These calculated values have been blurred a little, so none is exact.

The approximate r²SCAN (VASP, relaxed, k points: 4) functional places the electron barrier height shift for B for Si in plane 5 (site 1, with 4 Si as neighbours) at a contact of amorphous Ti0.50Si0.50 on Si, sample 26 at 0.99 eV.
For a Va$_{N}$ center in AlN, approximate PBE0 gives the trap level E$_t$ − E$_v$ (-1/0) as about 4.96 eV.
The approximate HSE06 + SOC prediction for the valence band offset (first layer relative to the second layer) of the gallium arsenide/InAlP (In content 50%) heterojunction on GaAs(001) is 0.7 eV.
Within the approximate r²SCAN+rVV10 approximation, the ideal work of separation for iridium (111) [Fm$\bar{3}$m]/hafnium disulfide (0001) [P$\bar{3}$m1] (remark: this method failed a lab check: work of separation) takes the value about 0.98 J m⁻².
The approximate HSE prediction for the trap level E$_t$ − E$_v$ (0/+1) of F on O's site next to a vacancy of O in HfZrO4 (Pc, an ordered alloy) is 4.65 eV.
Approximate HSE06 + SOC electron barrier height shift for the selenium dopant replacing silicon at site 2 of atomic plane 3 (coordinated by 4 Si) at the interface between silicon and amorphous Ti$_{0.50}$Si$_{0.50}$, sample 21: about -0.71 eV.
Entry for the Be$_{Ga}$–Zn$_{Ga}$ center in β-Ga$_2$O$_3$ (C2/m) (remark: the host may rearrange around Be_Ga–Zn_Ga(+2); the host may rearrange around Be_Ga–Zn_Ga(+1)): approximate HSE trap depth E$_c$ − E$_t$ (+1/+2) = about 3.7 eV.
In this work, the ΔE$_{seg}$ (Si$_{0.25}$Ge$_{0.75}$ bulk → interface) for S in place of Ge or Si at the interface of Ge on Si0.25Ge0.75(001) (1.59×10¹⁴ per cm²) (remark: the alloy is an ordered stand-in) at the approximate r²SCAN level is about -0.03 eV.
With the approximate r²SCAN functional, the ΔE$_{seg}$ (Si$_{0.75}$Ge$_{0.25}$ bulk → interface) for the Si-on-Si$_{0.75}$Ge$_{0.25}$(001) heterojunction with In incorporated on an interfacial Ge or Si lattice site (1.66 x 10^14 cm^-2) (remark: the alloy is an ordered stand-in) works out to -0.13 eV.
With the approximate HSE functional, the trap level E$_t$ − E$_v$ (-2/-1) for the Li$_{Al}$–Zn$_{Al}$ center in AlN works out to 1.55 eV.
